Br2C7Na4O (space group P21, monoclinic) by ML-r²SCAN+rVV10 -> minimum lattice thermal conductivity 0.806 W/m-K
W10H16N2S2 (space group C2/c) by ML-r²SCAN+rVV10 (remark: probably metallic, and in good metals electrons carry most of the heat) -> minimum lattice thermal conductivity 1.06 W/m-K
BaCa3F8InN (space group P-1, triclinic) by ML-r2SCAN -> minimum lattice thermal conductivity 0.98 W/m-K
SrAu4Pt2 (space group I4/mmm) by ML-r2SCAN (remark: probably metallic, and in good metals electrons carry most of the heat) -> minimum lattice thermal conductivity 0.493 W/m-K
SrAg2Al9 (space group P6/mmm) by ML-r2SCAN (remark: probably metallic, and in good metals electrons carry most of the heat) -> minimum lattice thermal conductivity 0.803 W/m-K
N2PdTi4 (space group Cmcm, orthorhombic) by ML-r2SCAN (remark: probably metallic, and in good metals electrons carry most of the heat) -> minimum lattice thermal conductivity 1.66 W/m-K
CrCu2La2Y (space group Immm, orthorhombic) by ML-r2SCAN (remark: probably metallic, and in good metals electrons carry most of the heat) -> minimum lattice thermal conductivity 0.461 W/m-K
Al4CuIr2Zn (space group P4mm, tetragonal) by ML-r²SCAN+rVV10 (remark: probably metallic, and in good metals electrons carry most of the heat) -> minimum lattice thermal conductivity 1.08 W/m-K
NP2V4W (space group P-3m1, trigonal) by ML-r2SCAN (remark: probably metallic, and in good metals electrons carry most of the heat) -> minimum lattice thermal conductivity 1.60 W/m-K
GeY5Zn4 (space group P4/mmm, tetragonal) by ML-r2SCAN (remark: probably metallic, and in good metals electrons carry most of the heat) -> minimum lattice thermal conductivity 0.683 W/m-K
CaGa2Pt4Ta (space group R-3m, rhombohedral) by ML-r2SCAN (remark: probably metallic, and in good metals electrons carry most of the heat) -> minimum lattice thermal conductivity 0.568 W/m-K
Ge7Sr5 (space group P-62m, hexagonal) by ML-r2SCAN (remark: probably metallic, and in good metals electrons carry most of the heat) -> minimum lattice thermal conductivity 0.557 W/m-K